Rough figures, taken from calculations and perturbed at random

approximate HSE gives a vanadium atom occupying a silicon lattice site complexed with a silicon antisite on the carbon site in 4H-silicon carbide (space group No. 186) a binding energy (positive if they attract) (Si_C(+1) + vanadium_Si(+1) → Si_C–vanadium_Si(+2)) of 0.72 eV.
approximate HSE gives the carbon-gallium pair (C_i–Ga_Si) in silicon a binding energy (positive if they attract) (Fermi level at mid-gap) of 0.87 eV.
approximate HSE gives the phosphorus-nitrogen pair (P_Se–N_Se) in 2H-tungsten diselenide a binding energy (positive if they attract) (between neutral defects) of 0.61 eV.
approximate HSE gives the vacancy-lithium pair (V_O–Li_Mg) in magnesium oxide a binding energy (positive if they attract) (Li_Mg(-1) + v_O(+2) → Li_Mg–v_O(+1)) of 1.1 eV.
approximate HSE gives an oxygen divacancy (V_O–V_O) in rutile tin dioxide (remark: v_O–v_O(+4) may not be converged) a binding energy (positive if they attract) (v_O(+2) + v_O(+2) → v_O–v_O(+4)) of -0.73 eV.
approximate HSE predicts that the vacancy-fluorine pair (V_O–F_O) in disilicon dinitride oxide (space group No. 36) (remark: the host may rearrange around F_O(0)) has a binding energy (positive if they attract) (between neutral defects) of -0.47 eV.
approximate HSE predicts that N on O's site next to a vacancy of O in alpha-quartz SiO2 (space group P3221) (remark: N_O–v_O(0) has rearranged away from the named sites) has a binding energy (positive if they attract) (N_O(0) + v_O(0) → N_O–v_O(0)) of 1.92 eV.
approximate HSE predicts that the vacancy-calcium pair (V_La–Ca_La) in rhombohedral lanthanum aluminate (space group No. 167) (remark: the host may rearrange around Ca_La–v_La(+1); a lower state of Ca_La–v_La(+1) may be missing) has a binding energy (positive if they attract) (Fermi level at the valence band's top) of 1.31 eV.
approximate HSE predicts that the fluorine-fluorine pair (F_S–F_S) in 2H-molybdenum disulfide (space group No. 194) has a binding energy (positive if they attract) (Fermi level at the conduction band's bottom) of 0.05 eV.
approximate HSE predicts that Li on Ga's site next to a vacancy of O in β-Ga2O3 (space group C2/m) has a binding energy (positive if they attract) (between neutral defects) of 4.93 eV.
approximate HSE predicts that the silicon-germanium pair (Si_Y–Ge_Y) in C-type yttrium oxide has a binding energy (positive if they attract) (Ge_Y(-1) + Si_Y(-1) → Ge_Y–Si_Y(-2)) of 0.65 eV.
approximate HSE predicts that Li on Ga's site next to Li on Ga's site in wurtzite GaN (space group P63mc) (remark: Li_Ga–Li_Ga(-4) may not be converged) has a binding energy (positive if they attract) (Li_Ga(-2) + Li_Ga(-2) → Li_Ga–Li_Ga(-4)) of -1.89 eV.
approximate HSE gives the zirconium-aluminum pair (Zr_Hf–Al_Hf) in m-hafnium oxide a binding energy (positive if they attract) (Al_Hf(0) + Zr_Hf(0) → Al_Hf–Zr_Hf(0)) of 0.15 eV.
approximate HSE predicts that the hydrogen-phosphorus pair (H_i–P_Si) in zirconium silicate (space group No. 141) (remark: some electrons of P_Si(-3) may be the host's own) has a binding energy (positive if they attract) (Fermi level at the host's own trapped electron's level) of -0.45 eV.
approximate HSE predicts that the magnesium-beryllium pair (Mg_B–Be_B) in c-boron nitride has a binding energy (positive if they attract) (Be_B(-1) + Mg_B(0) → Be_B–Mg_B(-1)) of 0.71 eV.
approximate HSE gives a cadmium divacancy (V_Cd–V_Cd) in cadmium telluride (remark: v_Cd–v_Cd can rearrange into a lower defect) a binding energy (positive if they attract) (v_Cd(-2) + v_Cd(0) → v_Cd–v_Cd(-2)) of 0.3 eV.
approximate HSE gives the sodium-nitrogen pair (Na_Sn–N_O) in α-tin monoxide a binding energy (positive if they attract) (N_O(-1) + Na_Sn(-1) → N_O–Na_Sn(-2)) of -1.06 eV.
approximate HSE gives Al on Ga's site next to Sn on In's site in InGaZnO4 (space group P2/m) (an ordered alloy) a binding energy (positive if they attract) (Fermi level at mid-gap) of -0.01 eV.
approximate HSE predicts that the hydrogen-tellurium pair (H_i–Te_As) in aluminum arsenide has a binding energy (positive if they attract) (Fermi level at mid-gap) of 0.82 eV.
approximate HSE predicts that the titanium-silicon pair (Ti_Hf–Si_Hf) in hafnium silicate (space group No. 141) has a binding energy (positive if they attract) (Si_Hf(-2) + Ti_Hf(-1) → Si_Hf–Ti_Hf(-3)) of -0.35 eV.
approximate HSE gives the scandium-sodium pair (Sc_Ti–Na_Sr) in tetragonal strontium titanate (remark: sensitive to the host's soft mode; the perfect host can distort, which the reference lacks; the host may rearrange around Na_Sr–Sc_Ti(0)) a binding energy (positive if they attract) (Na_Sr(-1) + Sc_Ti(-1) + 2 h⁺ → Na_Sr–Sc_Ti(0)) of 0.34 eV.
approximate HSE predicts that the hydrogen-silicon pair (H_i–Si_La) in A-lanthanum oxide has a binding energy (positive if they attract) (Si_La(-1) + H_i(-1) → Si_La–H_i(-2)) of 0.46 eV.
approximate HSE gives the lithium-beryllium pair (Li_Al–Be_Al) in aluminum nitride a binding energy (positive if they attract) (Fermi level at mid-gap) of -1.09 eV.
approximate HSE predicts that the hydrogen-fluorine pair (H_i–F_O) in rutile germanium dioxide has a binding energy (positive if they attract) (F_O(+1) + H_i(+1) → F_O–H_i(+2)) of 0.03 eV.